Estimates, from a fitted model

compound | ML-estimated Young modulus [GPa]
Al0.03Ge0.97, 99
Ru0.7Hf0.3B2, 420
Ti0.9In0.1, 130
Fe2.47Pt0.53Sn, 131
Nb2B0.1C0.9As, 306
Ca2ErSiClO5, 117
CSSi2 (P63/mmc), 105
CuLa4Lu2O10, 170
Zr0.98Nb0.02Si0.964, 244
LaW3, 175
BInNSi3, 165
Mn3Si2, 229
Lu2Se4Sr, 75
PtSb3, 122
Sn2Mo, 166
Al8Fe4Zr, 208